Compound, Symmetry, Case, Functional, Formation energy E_f [eV]
Rh5GaAl2, Pbam, "neutral point defect V_Al, Al-rich regime", ML-r²SCAN, 3.92